Neural-network predictions for possibly hypothetical materials (not calculations)

[ML-r2SCAN meta-GGA] Sr2Rh4IrB4 [Fmmm]: bulk modulus = 169 GPa
[ML-r2SCAN meta-GGA] Li3NpO4 [I4/mmm]: bulk modulus = 96 GPa
[ML-r2SCAN+rVV10] CrIn3Al8Sb12 [P1]: bulk modulus = 52 GPa
[ML-r2SCAN meta-GGA] Ca-Hf-Sc compound Ca6Hf5Sc [I-42m]: bulk modulus = 35.0 GPa
[ML-r2SCAN+rVV10] YTi21Nb3Si7 [R3]: bulk modulus = 136 GPa
[ML-r2SCAN meta-GGA] Cr4AsSr3 [P-6m2]: bulk modulus = 36.5 GPa
[ML-r2SCAN+U] TiNbO4 (titanium niobium oxide) [Cm]: bulk modulus = 193 GPa
[ML-r2SCAN meta-GGA] ordered Hg0.5Zn0.5BeTe2 [Pc]: bulk modulus = 51.4 GPa
[ML-r2SCAN+rVV10] Po3HfO8 [P2]: bulk modulus = 77 GPa
[ML-DFT (PBEsol)] Sr8Pd2In [C2/m]: bulk modulus = 21.0 GPa
[ML-r2SCAN meta-GGA] Sr-Zn compound SrZn3 [Pm-3m]: bulk modulus = 43.4 GPa
[ML-r2SCAN meta-GGA] Ca3WO5Cl2 [Pnma]: bulk modulus = 63 GPa